These calculated values have been blurred a little, so none is exact.

With exchange and correlation described by approximate r2SCAN, the (+2/0) defect level above the top of the valence band for C on P's site next to a vacancy of P in zinc-blende InP (F-43m) is about 0.38 eV.
The bulk-to-interface segregation energy ΔE_seg (In0.5Ga0.5As bulk reference) that approximate r2SCAN assigns to substitutional Ge on the Al, Ga or In site at the In0.5Al0.5As/In0.5Ga0.5As(001) heterointerface (1.44 x 10^14 cm^-2) is about 0.02 eV.
Note that the approximate r2SCAN (VASP, unrelaxed, k points: 4) electron barrier height shift for aluminum replacing silicon at site 2 (surrounded by 2 Ge and 2 Si) in atomic layer 2 of sample 3 of an amorphous Ti0.50(Si,Ge)0.50 contact on Si0.5Ge0.5 is 0.23 eV.
In this work, the electron barrier height shift for substitutional B on Si site 1 of plane 3, with 4 Si nearest neighbors, in sample 3 of an amorphous Zr0.50Si0.50 contact to Si at the approximate r2SCAN (VASP, relaxed, k points: 4) level is 0.6 eV.
Approximate r2SCAN+rVV10 with HSE06 band edges predicts the hole Schottky barrier for F-43m InP(110) contacted by C2/m Nb6C5(11-1) (remark: this method failed a lab check: a barrier's change between two metals on one substrate) to be about 1.68 eV.
According to approximate r2SCAN (Ansatz, on VASP's structure), the electron barrier height shift for substitutional B on Ge site 2 of plane 3, with 4 Ge nearest neighbors, in sample 1 of an amorphous Ti0.50Ge0.50 contact to Ge equals about 0.49 eV.
Within the approximate r2SCAN (VASP, unrelaxed, cells: 2) approximation, the electron barrier height shift for phosphorus replacing silicon at site 1 (surrounded by 1 Ge and 3 Si) in atomic layer 3 of sample 2 of an amorphous Ti0.62(Si,Ge)0.38 contact on Si0.5Ge0.5 takes the value about -0.51 eV.
If approximate r2SCAN (VASP, relaxed) is used for the Sb-doped a-Ti0.50(Si,Ge)0.50/Si0.5Ge0.5 contact (sample 2, dopant on Ge site 3 in plane 4, with 1 Ge and 3 Si neighbors), the resulting electron barrier height shift is -0.4 eV.
We report the approximate HSE06 + SOC (Ansatz) electron barrier height shift for the As_Ge defect with 5 Ti, 1 Ge and 3 Si neighbours in amorphous Ti0.50(Si,Ge)0.50 at its contact with the Si0.5Ge0.5 substrate (site 17, wide sample 3) as about -0.11 eV.
In the approximate HSE06 description of C at the O position neighboring Lu at the Hf position in m-hafnium oxide, the metastable (−2/−3) defect level above the top of the valence band is 2.7 eV.
If you need the Em (3D, upper bound) for He_i migration in rutile tin dioxide (q=0), approximate r2SCAN gives about 1.6 eV.
With exchange and correlation described by approximate r2SCAN, the minimum energy found with respect to the nearest pair for charge -1 and defect–defect distance 4.14 Å for Mo at the W position neighboring P at the Se position in 2H-tungsten diselenide (P63/mmc) is 0.1 eV.
Estimated hole Schottky barrier for Pbcn Mo2C(010) on P42/mnm TiO2(101) (remark: this method failed a lab check: a barrier's change between two metals on one substrate) (approximate r2SCAN+rVV10 with HSE06 band edges): 2.50 eV.
Based on approximate r2SCAN+rVV10 with HSE06 band edges, the CBO (ZnSe relative to La2O3) for F-43m ZnSe(110) on Ia-3 La2O3(110) is estimated at -1.09 eV.
What does approximate r2SCAN give for the minimum energy found with respect to the nearest pair for charge +2 and defect–defect distance 3.62 Å of Ge at the Si position neighboring S at the C position in 4H-silicon carbide (P63mc)? about -0.1 eV.
